Approximate values: calculated results with some random noise added.

Here the metastable (0/-) charge transition level above the VBM for strontium incorporated on the lanthanum sublattice next to nitrogen incorporated on the oxygen sublattice (Sr_La–N_O) in rhombohedral lanthanum aluminate (R-3c) is given by approximate PBE0 as 1.6 eV.
If you need the electron injection barrier for MgO(100) contacted by ZrB2(10-11) (remark: this method failed a lab check: a barrier's change between two metals on one substrate), approximate r2SCAN+rVV10 with HSE06 band edges gives about 3.1 eV.
System: magnesium incorporated on the gallium sublattice next to carbon incorporated on the arsenic sublattice (Mg_Ga–C_As) in gallium arsenide (GaAs); functional: approximate HSE06; complex binding energy (isolated defects minus complex) for neutral defects: -0.06 eV.
When yttrium incorporated on the hafnium sublattice next to nitrogen incorporated on the oxygen sublattice (Y_Hf–N_O) in ordered Hf0.5Zr0.5O2 (Pc, alloy in an ordered configuration) (remark: N_O–Y_Hf(+1) is lower with its parts further apart) is treated with approximate PBE0, the (+/0) charge transition level above the VBM is 2.2 eV.
The lowest energy found at a separation of 3.73 Å relative to the nearest-neighbor pair (charge state +2) for O on N's site next to Si on Ga's site in wurtzite GaN (P63mc), according to approximate r2SCAN, is -0.67 eV.
As for tantalum-vacancy-assisted migration of tantalum-site indium in bcc tantalum (Im-3m), the highest saddle-point energy for solute jumps with approximate r2SCAN comes out at about 0.7 eV.
This section concerns platinum-vacancy-assisted migration of platinum-site molybdenum in platinum (Pt), whose energy barrier for three-dimensional migration in approximate r2SCAN is 2.5 eV.
In this work, the valence-band offset (first layer minus the second layer) for the AlAs0.1875P0.8125/GaP interface (substrate: GaP(110)) at the approximate HSE06 + spin-orbit coupling level is -0.16 eV.
